compound  symmetry  system  method  remark  result
(103) Ba₉Zr₃In₆SnRu₄ surface  I4/mmm  -  ML-r²SCAN  -  surface energy σ 0.56 J m⁻²
Rb4Eu2AgH18Ir3  P-1  temperature: 300  ML-r2SCAN+rVV10  -  direction-averaged phonon thermal conductivity of the isotopically pure crystal at room temperature from the Boltzmann transport equation with r2SCAN 1.26 W/m·K
Sr(AsF₃)(AsF₆)₂  P2₁2₁2₁  -  ML-HSE  -  estimated bandgap energy 7.37 eV
ZrSiS/ML MoSSe (Se side down)  -  -  ML-r2SCAN+rVV10 with HSE06 band edges  this method failed a lab check  n-SBH 1.25 eV